Machine-learning estimates, not calculations

Calculations on a Lu atom occupying a Hf lattice site next to a C atom occupying a Hf lattice site (Lu$_\text{Hf}$–C$_\text{Hf}$) in monoclinic hafnium oxide with ML-estimated HSE06 yield a binding energy (positive if they attract) (C_Hf(+1) + Lu_Hf(-1) → C_Hf–Lu_Hf(0)) of 0.78 eV.

Calculations on W on B's site next to a vacancy of B in cubic BAs [F-43m] with estimated HSE06 yield a binding energy (positive if they attract) (between neutral defects) of 3 eV.

Calculations on K in an interstitial position next to a S atom occupying a P lattice site (K$_\text{i}$–S$_\text{P}$) in gallium phosphide with ML-predicted HSE06 yield a binding energy (positive if they attract) (S_P(+1) + K_i(+1) + 2 e⁻ → S_P–K_i(0)) of -0.05 eV.

Calculations on substitutional Al next to substitutional Ag (Al$_\text{C}$–Ag$_\text{C}$) in cubic diamond (carbon) with ML-predicted HSE06 yield a binding energy (positive if they attract) (between neutral defects) of 4.58 eV.

With estimated HSE06, we obtain for an Y atom occupying a Ga lattice site next to a Mo atom occupying a Ga lattice site (Y$_\text{Ga}$–Mo$_\text{Ga}$) in β-gallium oxide a binding energy (positive if they attract) (Mo_Ga(+3) + Y_Ga(0) → Mo_Ga–Y_Ga(+3)) of 0.02 eV.

Calculations on Co in an interstitial position next to a B atom occupying a Mo lattice site (Co$_\text{i}$–B$_\text{Mo}$) in 2H-molybdenum disulfide [P6$_{3}$/mmc] with surrogate HSE06 yield a binding energy (positive if they attract) (B_Mo(-1) + Co_i(+1) → B_Mo–Co_i(0)) of 1 eV.

With surrogate HSE06, we obtain for Mn in an interstitial position next to substitutional vanadium in germanium a binding energy (positive if they attract) (vanadium_Ge(-1) + Mn_i(+2) → vanadium_Ge–Mn_i(+1)) of 1.39 eV.

Calculations on Na on Zn's site next to Y on Zn's site in zinc-blende ZnS [F-43m] with ML-estimated HSE06 yield a binding energy (positive if they attract) (Na_Zn(-1) + Y_Zn(+1) → Na_Zn–Y_Zn(0)) of 0.45 eV.

Calculations on a Ti atom occupying a Ga lattice site next to a S atom occupying a N lattice site (Ti$_\text{Ga}$–S$_\text{N}$) in gallium nitride with ML-predicted HSE06 yield a binding energy (positive if they attract) (Fermi level at mid-gap) of -0.55 eV.

Calculations on Hf on Ti's site next to N on O's site in rutile TiO2 [P42/mnm] with ML-estimated HSE06 yield a binding energy (positive if they attract) (Hf_Ti(0) + N_O(+7) → Hf_Ti–N_O(+7)) of -0.11 eV.

Calculations on an In interstitial next to an Al atom occupying an In lattice site (In$_\text{i}$–Al$_\text{In}$) in indium phosphide with ML-predicted HSE06 yield a binding energy (positive if they attract) (between neutral defects) of 0.3 eV.

Calculations on Mn in an interstitial position next to a F atom occupying an O lattice site (Mn$_\text{i}$–F$_\text{O}$) in α-tin monoxide with ML-estimated HSE06 yield a binding energy (positive if they attract) (between neutral defects) of -0.14 eV.

With ML-estimated HSE06, we obtain for K in an interstitial position next to substitutional Ag (K$_\text{i}$–Ag$_\text{Si}$) in silicon a binding energy (positive if they attract) (between neutral defects) of 1.19 eV.

Calculations on a W atom occupying a Cu lattice site next to a P atom occupying a Cu lattice site (W$_\text{Cu}$–P$_\text{Cu}$) in cubic cuprous oxide [Pn$\bar{3}$m] with surrogate HSE06 yield a binding energy (positive if they attract) (P_Cu(0) + W_Cu(+1) → P_Cu–W_Cu(+1)) of 0.4 eV.

Calculations on a Zr atom occupying an Al lattice site next to a Na atom occupying an Al lattice site (Zr$_\text{Al}$–Na$_\text{Al}$) in sapphire (alumina) with ML-estimated HSE06 yield a binding energy (positive if they attract) (Na_Al(-2) + Zr_Al(+1) → Na_Al–Zr_Al(-1)) of 1.25 eV.

Calculations on a Se atom occupying an O lattice site next to a P atom occupying a Sr lattice site (Se$_\text{O}$–P$_\text{Sr}$) in antiferrodistortive strontium titanate with ML-estimated HSE06 yield a binding energy (positive if they attract) (P_Sr(+1) + Se_O(0) → P_Sr–Se_O(+1)) of 0.68 eV.

With ML-HSE06, we obtain for Mo on Si's site next to Ru on Si's site in 4H-SiC [P63mc] a binding energy (positive if they attract) (Fermi level at the valence band's top) of -1.48 eV.

Calculations on a vacant O site next to a Sb atom occupying a Si lattice site (Va$_\text{O}$–Sb$_\text{Si}$) in α-quartz silica [P3$_{2}$21] with estimated HSE06 yield a binding energy (positive if they attract) (Sb_Si(-1) + v_O(0) → Sb_Si–v_O(-1)) of 1.78 eV.

Calculations on Li in an interstitial position next to a P atom occupying an As lattice site (Li$_\text{i}$–P$_\text{As}$) in gallium arsenide with estimated HSE06 yield a binding energy (positive if they attract) (P_As(0) + Li_i(+1) → P_As–Li_i(+1)) of -0.07 eV.

With ML-estimated HSE06, we obtain for vanadium in an interstitial position next to a Nb atom occupying an In lattice site in bixbyite indium oxide [Ia$\bar{3}$] a binding energy (positive if they attract) (Nb_In(+2) + vanadium_i(+1) + e⁻ → Nb_In–vanadium_i(+2)) of -0.26 eV.

With estimated HSE06, we obtain for antisite N on the Si sublattice next to a La atom occupying a Si lattice site (N$_\text{Si}$–La$_\text{Si}$) in beta-silicon nitride a binding energy (positive if they attract) (La_Si(-1) + N_Si(-2) → La_Si–N_Si(-3)) of 0.75 eV.

With estimated HSE06, we obtain for Be on Si's site next to O on Zr's site in ZrSiO4 [I41/amd] a binding energy (positive if they attract) (Be_Si(-2) + O_Zr(-1) → Be_Si–O_Zr(-3)) of 0.12 eV.

With estimated HSE06, we obtain for a Ga atom occupying a N lattice site next to a Be atom occupying an Al lattice site (Ga$_\text{N}$–Be$_\text{Al}$) in aluminum nitride a binding energy (positive if they attract) (Be_Al(-1) + Ga_N(+2) → Be_Al–Ga_N(+1)) of 2.7 eV.

Calculations on Co in an interstitial position next to a K atom occupying a W lattice site (Co$_\text{i}$–K$_\text{W}$) in tungstenite (tungsten disulfide) [P6$_{3}$/mmc] with ML-HSE06 yield a binding energy (positive if they attract) (between neutral defects) of 1.95 eV.